Estimates from a network trained on simulations for possibly hypothetical materials.

| formula | symmetry | theory | remark | result |
|---|---|---|---|---|
| Fe₇Si₈GeOs₂Rh₂ | P4mm | ML-DFT-r2SCAN | - | electron-phonon resistivity at 300 K 16.7 uOhm cm |
| BaZrO₃/Pb₀.₅Ba₀.₅HfO₃ heterojunction grown on LaScO₃(001) | - | an ML model of a dielectric-dependent hybrid with spin–orbit coupling | this method failed a lab check | valence band discontinuity ΔE_v (positive if higher in BaZrO₃) -0.84 eV |